Rough figures, taken from calculations and perturbed at random

α-Al2O3 (R-3c), Si on Al's site next to a vacancy of O
functional: approximate HSE06
remark: Si_Al–v_O(-3) can rearrange into a lower defect; Si_Al–v_O can rearrange into a lower defect
E(2-/3-) - E<sub>VBM</sub>: 7.55 eV

alpha-quartz SiO2 (P3221), Al on Si's site next to Ga on Si's site
functional: approximate HSE06
E(-/2-) - E<sub>VBM</sub>: 2.93 eV

ferroelectric orthorhombic HfO<sub>2</sub>, Ti–Sc complex (Ti<sub>Hf</sub>–Sc<sub>Hf</sub>)
functional: approximate HSE06
remark: some electrons of Sc_Hf–Ti_Hf(-6) may be the host's own; Sc_Hf–Ti_Hf(-6) may not be converged
E(3-/6-) - E<sub>VBM</sub>: 6.25 eV

w-AlN, vacancy–Hf complex (V<sub>Al</sub>–Hf<sub>Al</sub>)
functional: approximate HSE06
E(2+/+) - E<sub>VBM</sub>: -0.66 eV

wurtzite GaN (P63mc), C on N's site next to Ca on Ga's site
functional: approximate HSE06
E(2+/-) - E<sub>VBM</sub>: 0.62 eV

wurtzite ZnO (P63mc), Cu on Zn's site next to Sn on Zn's site
functional: approximate HSE06
E(2+/+) - E<sub>VBM</sub>: 1.47 eV

ordered Hf<sub>0.5</sub>Zr<sub>0.5</sub>O<sub>2</sub> (Pc), Sc–Al complex (Sc<sub>Hf</sub>–Al<sub>Zr</sub>), compositionally ordered alloy
functional: approximate HSE06
remark: Al_Zr–Sc_Hf(+2) can rearrange into a lower defect; the host may rearrange around Al_Zr–Sc_Hf(+2); the host may rearrange around Al_Zr–Sc_Hf(0); Al_Zr–Sc_Hf can rearrange into a lower defect
E(2+/0) - E<sub>VBM</sub>: 0.53 eV

monoclinic ZrO2 (P21/c), Cl on O's site next to Si on Zr's site
functional: approximate HSE06
E(+/-) - E<sub>VBM</sub>: 5.01 eV

4H-SiC (P63mc), O on C's site
functional: approximate HSE06
E(+/0) - E<sub>VBM</sub>: 2.31 eV

diamond cubic Si (Fd-3m), Ga-vacancy complex (V<sub>Si</sub>–Ga<sub>Si</sub>)
functional: approximate HSE06
E(+/0) - E<sub>VBM</sub>: 0.33 eV